# Surrogate-model predictions (not simulated directly)

When Zr₂Si on ZnS(001) is calculated with ML-r2SCAN with HSE06 band edges (remark: this method failed a lab check), the barrier height ΦBn is 0.98 eV.

When Cs2Li3KBr6 (C2/m) is calculated with ML-HSE06, the predicted bandgap energy is 5.59 eV.